Output of a DFT surrogate for materials that may not exist

tetragonal Y5CoHg4 in No. 123
functional: ML-r2SCAN
plasma frequency: 3.54 eV

KTaO3/SrSnO3 on LSAT(001)
functional: an ML model of a dielectric-dependent hybrid + spin-orbit coupling
remark: this method failed a lab check
hole barrier from the first layer into the second: 0.40 eV

monolayer Sb2Te3 on TaC(100)
functional: ML-r²SCAN+rVV10
unrelaxed work of separation: 0.75 J/m²

rhombohedral Fr2BaZn3F12 in No. 166
functional: ML-HSE06
predicted band gap: 0.00 eV